# Learned estimates of DFT results for materials that may not exist (not simulated directly)

When Na3TiP3O9N (P1) is calculated with ML-r²SCAN+U, the formation energy from the elements is -2.49 eV atom⁻¹. We ran ML-r²SCAN on CaMg2P2 (P-3m1) and found that its κ_L (avg., isotopically pure, 300 K, r2SCAN-BTE) is 8.2 W/(m·K). We ran ML-r²SCAN on Zr2FePt (P4/mmm) and found that its intraband plasma frequency is 4.82 eV. We ran ML-r²SCAN with HSE06 band edges on the HfH2/Ge (001) contact (remark: this method failed a lab check) and found that its n-type Schottky barrier is 0.44 eV.